At the ML-r2SCAN level, Ti3Al2O (5 2 0) (space group P4132, no. 213) shows a surface energy per unit area of 2.08 J/m2.
According to ML-r2SCAN with HSE06 band edges, a Ho-on-Ba substitution in Ba2CoSbO6 (space group R-3, no. 148) (defect formation energy minimized over growth conditions) (remark: further charges may be stable) has a formation energy ΔEf with the Fermi level at the center of the bandgap of 1.04 eV.
According to ML-r2SCAN, NaGdO2 (10-11) (space group R-3m, no. 166) (from the bulk band edges) has an ionization potential (IP) of 4.38 eV.
According to ML-r2SCAN+rVV10, a ZrTe2 contact to 1L BiOI has a rigid work of separation of 0.22 J/m2.